Machine-learning estimates, not calculations

{"formula": "wurtzite GaN", "case": "one Mn atom in place of a host Ga atom as a nearest neighbour of the Cu interstitial", "xc": "surrogate HSE06", "binding energy of the +3 complex [eV]": -0.21}
{"formula": "monoclinic HfO2", "case": "Na occupying one Hf site in the first coordination shell of Y occupying one Hf site", "xc": "ML-estimated HSE06", "complex binding energy for total charge 0 [eV]": 0.63}
{"formula": "wurtzite AlN", "case": "In on the Al site beside a Ge atom occupying an Al site", "xc": "estimated HSE06", "binding energy (attraction positive) for Ge_Al(+1) + In_Al(0) → Ge_Al–In_Al(+1) [eV]": 0}
{"formula": "zinc-blende SiC", "case": "C_Si-La_Si complex", "xc": "estimated HSE06", "binding energy for C_Si(0) + La_Si(+1) → C_Si–La_Si(+1) [eV]": 1.21}